Surrogate-model predictions

At the ML-r2SCAN+rVV10 level, a SrO₂(001) (I4/mmm)/Cu₃VSe₄(100) (P-43m) junction shows a work of separation W_sep of 0.58 J/m^2.
At the ML-r2SCAN+rVV10 level, a TaC(100) (Fm-3m)/RhTe(10-10) (P6₃/mmc) junction shows a work of separation W_sep of 1.03 J/m^2.
According to ML-r2SCAN+rVV10, a PrN(100) (Fm-3m)/GaP(100) (F-43m) junction has a work of separation W_sep of 1.68 J/m^2.
At the ML-r2SCAN+rVV10 level, an Y₂BiO₂(001) (I4/mmm)/In(001) (I4/mmm) junction shows a work of separation W_sep of 2.17 J/m^2.
At the ML-r2SCAN+rVV10 level, Pm-3n V3Si(111) on P-3m1 Nd2O3(0001) (remark: this method failed a lab check: work of separation) shows a work of separation W_sep of 2.7 J/m^2.
According to ML-r2SCAN+rVV10, a CoGa₃(001) (P4₂/mnm)/MoP(10-10) (P-6m2) junction has a work of separation W_sep of 2.97 J/m^2.
At the ML-r2SCAN+rVV10 level, a SmRh(111) (Pm-3m)/RbNdSe₂(0001) (R-3m) junction (remark: this method failed a lab check: work of separation) shows a work of separation W_sep of 0.56 J/m^2.
According to ML-r2SCAN+rVV10, Fm-3m Co2FeSi(110) on Pm-3m CuAu3(110) has a work of separation W_sep of 3.12 J/m^2.
At the ML-r2SCAN+rVV10 level, the Bi(0001)/Sc₂Si₂O₇(110) (thortveitite structure) interface (remark: this method failed a lab check: a work of adhesion's change between two substrates) shows a work of separation W_sep of 0.27 J/m^2.
At the ML-r2SCAN+rVV10 level, an AlInP₂(100) (P-4m2) [zincblende (110)]/InSe(0001) (R3m) junction shows a work of separation W_sep of 0.21 J/m^2.
According to ML-r2SCAN+rVV10, a SrZn₂P₂(0001) (P-3m1)/BaSnO₃(100) (Pm-3m) junction has a work of separation W_sep of 1 J/m^2.
According to ML-r2SCAN+rVV10, P63/mmc Ti2InN(0001) on Fm-3m NbN(100) has a work of separation W_sep of 3.76 J/m^2.